Estimates from a network trained on simulations (not calculations).

- Ag4 S1 Se1 (space group P4mm), vacancy-mediated silver self-diffusion, ion charge: 1, path: the easiest: ML-HSE06 on a learned potential's paths activation energy for migration 0.08 eV
- O8 Pd1 Ti3 (space group P2), vacancy-mediated oxygen self-diffusion, ion charge: -2, path: the easiest: ML-r2SCAN on a learned potential's paths activation energy for migration 1.24 eV
- Ga3 V1 (space group P6$_{3}$/mmc), vacancy-mediated gallium self-diffusion, path: the easiest: ML-r2SCAN on a learned potential's paths activation energy for migration 0.51 eV
- RbLiTe (space group P4/nmm), Li migration by the interstitial mechanism, charge: 1, path: the easiest: ML-HSE06 on a learned potential's paths activation energy for migration 0.31 eV